To the reader: each result here is what a machine-learned model estimates the named functional would give, not a calculation or measurement. Some random noise has been added.

For reference, the ML-predicted r2SCAN segregation energy (best interface site versus semiconductor bulk, negative values favour pile-up) for Ta on SiGe (001) with an interstitial Cr atom at the interface (remark: an idealized interface) is -2.33 eV.
Note on one In atom in place of a host Si atom located at the Si (110)/W (bcc) boundary (remark: an idealized interface): segregation energy (minimum dopant energy over interface sites minus its energy within the semiconductor) with ML-predicted r2SCAN is -1.34 eV.
The value we adopt for the ML-predicted r2SCAN segregation energy (final minus initial energy as the dopant leaves the semiconductor interior for the best interface site) of the Pt interstitial at the interface that Si3Ge (001) forms with a-Ga2O3 (remark: an idealized interface; a learned potential made the glass) is -0.80 eV.
Next is the TaB2/Si (110) heterointerface hosting a single Cl interstitial (remark: an idealized interface), where ML-predicted r2SCAN puts the solute segregation energy (energy with the dopant at its preferred interface site less that with it in the semiconductor) at about -0.82 eV.
Checked the ML-predicted r2SCAN interface segregation energy for an interstitial Pd atom in the interfacial region of Al/SiGe (110) (remark: an idealized interface) and got about -2.2 eV.
Here the dopant segregation energy (positive if the dopant prefers the semiconductor interior to every interface site) for interstitial Co at the Si (110) face beneath a layer of HfRh3 (remark: an idealized interface) is given by ML-predicted r2SCAN as -2.4 eV.
The predicted segregation energy per dopant atom for a substitutional Se atom located at the Si (001)/ScRh3 boundary (remark: an idealized interface), using ML-predicted r2SCAN, is -1.52 eV.
Density functional theory with ML-predicted r2SCAN puts the bulk-to-interface segregation energy for interstitial O at the Si (111) face beneath a layer of Y3Ge5 (remark: an idealized interface) at -1.0 eV.
In the ML-predicted r2SCAN description of Cl at an interstitial site in the interfacial region of Ba/Si (001) (remark: an idealized interface), the interface segregation energy is -7.4 eV.
What does ML-predicted r2SCAN give for the interface segregation energy (lowest-energy interface site minus semiconductor bulk site) of the Sb (arsenic type)/Si (111) interface with P occupying one Si site (remark: an idealized interface)? -0.14 eV.
Property: interfacial dopant segregation energy; system: the In-on-Si substitution at the boundary between Si (001) and a film of a-Ga0.7La0.3O1.5 (remark: an idealized interface; a learned potential made the glass); ML-predicted r2SCAN value: -0.4 eV.
In the ML-predicted r2SCAN description of a single Al interstitial where NbNi3 meets Si (111) (remark: an idealized interface), the segregation energy per dopant atom is -2.7 eV.
